Sc4NS (C2/m) was studied in ML-PBEsol, where its G-modulus equals 51 GPa.

Within ML-r2SCAN, Y3N2 (C2/m) is found to have a G-modulus of 74 GPa.

MgBiVO5 (Pbca) was studied in ML-r2SCAN+U, where its G-modulus equals 43.7 GPa.

HfRhZn (P63/m) was studied in ML-r2SCAN, where its G-modulus equals 48.3 GPa.

Within ML-r2SCAN, cubic TaGa3C4 (Pm-3m) is found to have a G-modulus of 109 GPa.

Within ML-r2SCAN+rVV10, trigonal Hg5TeSe4 (P3m1) is found to have a G-modulus of 11.9 GPa.

orthorhombic Ni2Cu6Te (C2221) was studied in ML-PBEsol, where its G-modulus equals 45.2 GPa.

Within ML-PBEsol, monoclinic BaPd2In9 (P2/m) is found to have a G-modulus of 20.7 GPa.

hexagonal Pm4Si3 (P63/mmc) was studied in ML-r2SCAN, where its G-modulus equals 38.4 GPa.

Within ML-r2SCAN+U+rVV10, BiMo2O2Cl7 (C2/c) is found to have a G-modulus of 10.0 GPa.

monoclinic Cu3CdAu6Al2O6 (Cm) was studied in ML-r2SCAN, where its G-modulus equals 32.5 GPa.

monoclinic BTcAl4 (P21/c) was studied in ML-r2SCAN, where its G-modulus equals 102 GPa.